Fm-3m NaCl(110) on P4/nmm AgNdOS(102) was studied in ML-r²SCAN+rVV10 with HSE06 band edges (remark: 4f levels left out), where its valence band offset (NaCl relative to AgNdOS) equals -2.90 eV.
F-43m InP(110) on Fm-3m LiF(100), fit 2 was studied in ML-r²SCAN+rVV10 with HSE06 band edges, where its valence band offset (InP relative to LiF) equals 4.62 eV.
Se(10-10) (P3<sub>1</sub>21) with a CaS(100) (Fm-3m) overlayer was studied in ML-r²SCAN+rVV10 with HSE06 band edges, where its valence band offset (CaS relative to Se) equals -0.28 eV.
MoS<sub>2</sub>(0001) (P6<sub>3</sub>/mmc) with a RbAu(110) (Pm-3m) overlayer was studied in ML-r²SCAN+rVV10 with HSE06 band edges, where its valence band offset (RbAu relative to MoS<sub>2</sub>) equals 1.54 eV.
Within ML-r²SCAN+rVV10 with HSE06 band edges, Fm-3m CaF2(111) on I-42m Cu2ZnGeSe4(001) is found to have a valence band offset (CaF<sub>2</sub> relative to Cu<sub>2</sub>ZnGeSe<sub>4</sub>) of -5.15 eV.
Within ML-r²SCAN+rVV10 with HSE06 band edges, BaWO<sub>4</sub>(101) (I4<sub>1</sub>/a) with a SiC(100) (F-43m) overlayer is found to have a valence band offset (SiC relative to BaWO<sub>4</sub>) of 3.79 eV.
P213 FeSi(100) on P-4m2 Ga2AsP(001) [zincblende (100)] was studied in ML-r²SCAN+rVV10 with HSE06 band edges, where its valence band offset (FeSi relative to Ga<sub>2</sub>AsP) equals -0.17 eV.
Within ML-r²SCAN+rVV10 with HSE06 band edges, F-43m AlSb(110) on P63/mmc MoS2(0001) is found to have a valence band offset (AlSb relative to MoS<sub>2</sub>) of 0.52 eV.
GaAs(111)B (F-43m) with a Ba<sub>2</sub>ZnSb<sub>2</sub>(110) (Ibam) overlayer, coincidence cell 2 was studied in ML-r²SCAN+rVV10 with HSE06 band edges, where its valence band offset (Ba<sub>2</sub>ZnSb<sub>2</sub> relative to GaAs) equals 0.14 eV.
Within ML-r²SCAN+rVV10 with HSE06 band edges, NaH(100) (Fm-3m) with a NbRuSb(110) (F-43m) overlayer is found to have a valence band offset (NbRuSb relative to NaH) of 3.08 eV.
GaN(11-20) (P6<sub>3</sub>mc) with a Sr<sub>2</sub>TiO<sub>4</sub>(001) (I4/mmm) overlayer was studied in ML-r²SCAN+rVV10 with HSE06 band edges, where its valence band offset (Sr<sub>2</sub>TiO<sub>4</sub> relative to GaN) equals -1.92 eV.
MgO(100) (Fm-3m) with a Ca<sub>3</sub>SnO(100) (Pm-3m) overlayer, coincidence cell 2 was studied in ML-r²SCAN+rVV10 with HSE06 band edges, where its valence band offset (Ca<sub>3</sub>SnO relative to MgO) equals 5.00 eV.
LuPO<sub>4</sub>(110) (I4<sub>1</sub>/amd) with a BaCO<sub>3</sub>(001) (Pnma) overlayer was studied in ML-r²SCAN+rVV10 with HSE06 band edges, where its valence band offset (BaCO<sub>3</sub> relative to LuPO<sub>4</sub>) equals 1.13 eV.
P63/mmc AgCoO2(0001) on R-3m Sr3V2O8(01-12) was studied in ML-r²SCAN+rVV10 with HSE06 band edges, where its valence band offset (AgCoO<sub>2</sub> relative to Sr<sub>3</sub>V<sub>2</sub>O<sub>8</sub>) equals 2.78 eV.
Ca<sub>3</sub>BiN(100) (Pm-3m) with a CrSi<sub>2</sub>(10-10) (P6<sub>2</sub>22) overlayer, coincidence cell 2 was studied in ML-r²SCAN+rVV10 with HSE06 band edges, where its valence band offset (CrSi<sub>2</sub> relative to Ca<sub>3</sub>BiN) equals -0.40 eV.
SrMg<sub>2</sub>Bi<sub>2</sub>(10-11) (P-3m1) with a Si<sub>2</sub>N<sub>2</sub>O(010) (Cmc2<sub>1</sub>) overlayer was studied in ML-r²SCAN+rVV10 with HSE06 band edges, where its valence band offset (Si<sub>2</sub>N<sub>2</sub>O relative to SrMg<sub>2</sub>Bi<sub>2</sub>) equals -3.44 eV.
ZrO<sub>2</sub>(001) (P4<sub>2</sub>/nmc) with a LiAlSi(100) (F-43m) overlayer was studied in ML-r²SCAN+rVV10 with HSE06 band edges, where its valence band offset (LiAlSi relative to ZrO<sub>2</sub>) equals 4.83 eV.
InGaN<sub>2</sub>(100) (Pmc2<sub>1</sub>) [wurtzite (11-20)] with a CdAs<sub>2</sub>(100) (I4<sub>1</sub>22) overlayer was studied in ML-r²SCAN+rVV10 with HSE06 band edges, where its valence band offset (CdAs<sub>2</sub> relative to InGaN<sub>2</sub>) equals 0.90 eV.
Within ML-r²SCAN+rVV10 with HSE06 band edges, Si<sub>2</sub>N<sub>2</sub>O(010) (Cmc2<sub>1</sub>) with a PbCl<sub>2</sub>(001) (Pnma) overlayer is found to have a valence band offset (PbCl<sub>2</sub> relative to Si<sub>2</sub>N<sub>2</sub>O) of -0.75 eV.
Within ML-r²SCAN+rVV10 with HSE06 band edges, SiC(100) (F-43m) with a Cu<sub>2</sub>MgSiSe<sub>4</sub>(010) (Pmn2<sub>1</sub>) overlayer is found to have a valence band offset (Cu<sub>2</sub>MgSiSe<sub>4</sub> relative to SiC) of 0.63 eV.
Si(111) (Fd-3m) with a Ca<sub>2</sub>Pt<sub>3</sub>O<sub>8</sub>(0001) (R-3m) overlayer was studied in ML-r²SCAN+rVV10 with HSE06 band edges, where its valence band offset (Ca<sub>2</sub>Pt<sub>3</sub>O<sub>8</sub> relative to Si) equals -0.80 eV.
Within ML-r²SCAN+rVV10 with HSE06 band edges, P212121 Ag2SiO3(010) on P63/mmc CuAlO2(10-10) is found to have a valence band offset (Ag<sub>2</sub>SiO<sub>3</sub> relative to CuAlO<sub>2</sub>) of -0.53 eV.
Within ML-r²SCAN+rVV10 with HSE06 band edges, P-3m1 MgBr2(0001) on R-3m KPrTe2(0001) (remark: 4f levels left out) is found to have a valence band offset (MgBr<sub>2</sub> relative to KPrTe<sub>2</sub>) of -5.45 eV.
Fm-3m KF(100) on Pm-3m RbHgF3(100) was studied in ML-r²SCAN+rVV10 with HSE06 band edges, where its valence band offset (KF relative to RbHgF<sub>3</sub>) equals -2.29 eV.